SrCo2In9 (C2/m) | ML-DFT-r2SCAN | incompressibility 59 GPa